Approximate values: calculated results with some random noise added.

Q: What is the approximate DFT (r2SCAN) solute–vacancy binding energy Eb (Eb > 0 for attraction) for silver-vacancy-assisted migration of silver-site gold in Ag? A: about 0.05 eV.
Approximate DFT (r2SCAN) | crystalline W3AlN4/a-Al2O3, interfacial oxygen 4.5 nm⁻² (remark: a learned potential made the glass) | ideal work of separation with unrelaxed surfaces | 4.06 J/m2
The entry for a complex of a substitutional indium dopant and interstitial iron in Si records the approximate hybrid DFT (HSE06) pairing energy (energy released on pairing) for neutral pair from neutral constituents as 1.2 eV.
Based on approximate hybrid DFT (HSE06), the pairing energy (energy released on pairing) for neutral pair from neutral constituents for a complex of indium at the gallium position and magnesium at the gallium position in beta-Ga2O3 (C2/m) is estimated at -0.03 eV.
As for the arsenic–vacancy pair in Si, the pairing energy (energy released on pairing) for neutral pair from neutral constituents with approximate hybrid DFT (HSE06) comes out at 1.73 eV.
The approximate hybrid DFT (HSE06) value of the metastable (1+/0) charge transition level below the CBM for a complex of strontium at the hafnium position and interstitial hydrogen in HfZrO4 (Pc, an ordered alloy) (remark: the host may rearrange around Sr_Hf–H_i(+1)) is 4.81 eV.
In the approximate r2SCAN+rVV10 with HSE06 band edges description of 1L-PtTe2/1L-HfSe2 (remark: unreliable, as it has next to no gap; this method failed a lab check: barrier for holes), the valence-band offset (bottom layer minus the top layer) is -0.9 eV.
When interstitial Cl at the Si0.75Ge0.25/Si(001) interface (0.84×10¹⁴ per cm²) (remark: the alloy is an ordered stand-in) is treated with approximate DFT (r2SCAN), the impurity segregation energy (interface minus bulk Si0.75Ge0.25) is 0.1 eV.
The impurity segregation energy (interface minus bulk Si0.75Ge0.25) that approximate DFT (r2SCAN) assigns to C in place of Ge or Si at the interface of Si0.75Ge0.25 on Si(001) (0.42×10¹⁴ per cm²) (remark: the alloy is an ordered stand-in) is about -0.12 eV.
The approximate hybrid DFT (HSE06) result for the (0/1-) charge transition level below the CBM of a complex of aluminum at the scandium position and magnesium at the scandium position in bixbyite Sc2O3 is about 5.2 eV.
Approximate hybrid DFT (HSE06) predicts the pairing energy (energy released on pairing) for neutral pair from neutral constituents for Sn on In's site next to Te on As's site in CuAu-I ordered InGaAs2 (P-4m2, an ordered alloy) to be -0.1 eV.
For a complex of germanium at the gallium position and lithium at the gallium position in GaN, the (0/1-) charge transition level above the VBM expected from approximate hybrid DFT (HSE06) is about 0.7 eV.
For titanium hopping between interstitial positions in orthorhombic YF3 (Pnma, q = +2, unpaired electrons: 2), we find the approximate DFT (r2SCAN) upper limit on E_mig for 3D diffusion to be 2.0 eV.
In the case of Zr migration by the vacancy mechanism in Mo (Im-3m, bcc, on Mo's site, paired with a vacancy of Mo), the solute–vacancy binding energy Eb (Eb > 0 for attraction) from approximate DFT (r2SCAN) is 0.1 eV.
Using approximate hybrid DFT (HSE06), we find that the metastable (3+/2+) charge transition level above the VBM for a complex of nitrogen at the oxygen position and a native gallium interstitial in β-Ga2O3 is about 0.80 eV.
The approximate hybrid DFT (HSE06) result for the migration barrier for 3D diffusion of hydrogen hopping between interstitial positions in fluorite-type CaF2 (Fm-3m, q = -1) is 0.67 eV.
The approximate DFT (r2SCAN) result for the energy relative to the main interface site (Sb site, third atomic layer of GaSb) of S incorporated on the Sb sublattice at the InAs-on-GaSb(001) interface (1.33×10¹⁴ per cm²) is about 0.24 eV.
For the Si0.75Ge0.25/Si(001) heterojunction with N on an interfacial Ge or Si site (0.84×10¹⁴ per cm²) (remark: another sort of site lies lower; the alloy is an ordered stand-in; a nearly equal site gives another shift), the impurity energy at the interface relative to the Si interior expected from approximate DFT (r2SCAN) is about -0.09 eV.
